# A fitted model's guesses for materials that may not exist (not calculations)

Compound  Space group  System  Functional  Remark  Result
MnCr3Co3Sb3Pd3O21  P-1, triclinic  -  ML-r2SCAN+U  -  shear modulus 86 GPa
amorphous La66Ti21Co13 oxide  -  -  ML-r2SCAN+rVV10  a learned potential made the glass  Young's modulus 85 GPa
Y8Ti6Mn5Co2Sn2  C2/m, monoclinic  -  ML-r2SCAN  -  shear modulus 40.6 GPa
glassy LaHfNbOx (La:Hf:Nb = 41:36:23)  -  -  ML-r2SCAN+rVV10  a learned potential made the glass  formation energy -3.57 eV/atom
amorphous B53Si47 oxynitride with 30% N  -  -  ML-r2SCAN+rVV10  a learned potential made the glass  Young's modulus 72 GPa
junction between In0.25Ga0.75As0.125Sb0.875 and In0.0625Al0.9375Sb, strained to InAs (001)  -  -  ML-HSE06 + spin-orbit coupling  this method failed a lab check  hole barrier from the first layer into the second 0.38 eV
junction between AlAs0.8125P0.1875 and In0.375Ga0.625As, strained to GaAs (110)  -  -  ML-HSE06 + spin-orbit coupling  this method failed a lab check  hole barrier from the first layer into the second -0.83 eV
junction between Al0.8125Ga0.1875As and GaAs0.75P0.25, strained to GaAs (001)  -  -  ML-HSE06 + spin-orbit coupling  this method failed a lab check  hole barrier from the first layer into the second -0.40 eV
Fm-3m RbI(100)/Fm-3m BaF2(111) heterointerface, coincidence cell 2  -  -  ML-r2SCAN+rVV10 with HSE06 band edges  -  valence offset (film less substrate) 3.08 eV
junction between Al0.75Ga0.25As and In0.3125Al0.6875P, strained to Ge (110)  -  -  ML-HSE06 + spin-orbit coupling  this method failed a lab check  electron barrier from the first layer into the second -0.17 eV
Tc  P63/mmc, hexagonal  dilute Cr impurity  ML-r2SCAN+rVV10  -  heat of solution from its element 0.11 eV
KSrSI  R3m, rhombohedral  -  ML-r2SCAN+rVV10  -  formation energy -1.99 eV per atom
glassy Al–As–Te–Se (2 at.% Al, 11 at.% As, 32 at.% Te and 55 at.% Se)  -  -  ML-r2SCAN with HSE06's shift  a learned potential made the glass; this method failed a lab check  estimated Tauc gap 0.95 eV
GeSi2N4  P21/m, monoclinic  -  ML-r2SCAN  -  shear modulus 112 GPa
Zn3BeS4  I-42m, tetragonal  (001)-oriented surface, from the bulk band edges  ML-HSE06  -  ionization energy 6.29 eV
Y2Mo3O12  Pbcn  interstitial O  ML-r2SCAN with HSE06 band edges  further charges may be stable  transition level above valence band (0/-1) 3.28 eV